# Values estimated by a neural network (not simulated directly)

Q: What does ML-RPBE give for a (110)-oriented surface of hafnium cadmium iron carbide Hf7Cd8FeC4 in #225?
A: The adsorption energy of S by RPBE is -2.9 eV.

Q: What does ML-r2SCAN give for a (012)-oriented surface of rhodium nickel silicide RhNi3Si4 in #11?
A: The adsorption energy of NH3 by r2SCAN is -1.2 eV.

Task: estimate the ML-r2SCAN result for the (10-10) surface of Hf4AlC2Te in P-6m2.
Answer: adsorption energy of H by r2SCAN -0.8 eV

Task: estimate the ML-RPBE result for the (101) surface of SrFeSi in Pnma.
Answer: adsorption energy of CH3 by RPBE 0.4 eV

Task: estimate the ML-r2SCAN result for a (110)-oriented surface of cobalt iron silicide Co2FeSi in #225.
Answer: adsorption energy of H by r2SCAN -0.8 eV

Q: What does ML-BEEF-vdW, on RPBE's structures give for the (001) surface of TaNiB in Cmcm?
A: The adsorption energy of CO by BEEF-vdW is -2.1 eV.

Task: estimate the ML-r2SCAN result for a (110)-oriented Be3SSe3Zn surface in #31.
Answer: adsorption energy of H by r2SCAN 1.7 eV

Q: What does ML-r2SCAN give for a (10-10)-oriented CSi2Ti6 surface in #189?
A: The adsorption energy of N by r2SCAN is -3.2 eV.

Task: estimate the ML-RPBE result for a (010)-oriented C3Eu4MgP2 surface in #62.
Answer: adsorption energy of H by RPBE -0.2 eV

Q: What does an ML model of the study of adsorption in HSE06 (starting from r²SCAN's structures) give for the (001) surface of Cs4GaAlBi4 in P21/m?
A: The adsorption energy of CO by HSE06 is -0.1 eV.

Task: estimate the ML-r2SCAN result for a (001)-oriented surface of Sc-W compound Sc3W in #129.
Answer: adsorption energy of Cl by r2SCAN -3.1 eV

Q: What does ML-BEEF-vdW, on RPBE's structures give for a (210)-oriented surface of dirhodium phosphide (Rh2P) in #62?
A: The adsorption energy of CO by BEEF-vdW is -1.8 eV.

Task: estimate the ML-RPBE result for a (01-12)-oriented surface of molybdenum telluride Mo3Te4 in #148.
Answer: adsorption energy of OH by RPBE 0.3 eV

Q: What does an ML model of the study of adsorption in HSE06+D4 (starting from r²SCAN's structures) give for a (10-4)-oriented B4Hf3O12 surface in #2?
A: The adsorption energy of CO by HSE06+D4 is -0.5 eV.

Q: What does ML-RPBE give for a (10-12)-oriented surface of Ce-Ag-Sn compound Ce5AgSn3 in #193?
A: The adsorption energy of N by RPBE is -2.1 eV.

Q: What does ML-r2SCAN give for a (10-17)-oriented surface of lanthanum nitride La4N3 in #166?
A: The adsorption energy of CO by r2SCAN is -2.2 eV.